Surrogate-model predictions

Fm-3m ThSe(100)/Fm-3m PbSe(110) by ML-r2SCAN+rVV10 (remark: this method failed a lab check: work of separation) -> work of separation 0.97 J/m2
Pm-3m PdCu3(110)/P-3m1 SrMg2N2(0001) by ML-r2SCAN+rVV10 (remark: this method failed a lab check: work of separation) -> work of separation 1.83 J/m2